Surrogate-model predictions

Fd-3m LaNi2(111) on P6/mmm SrAg5(0001) | surrogate r2SCAN+rVV10 | work of separation: 2.06 J/m²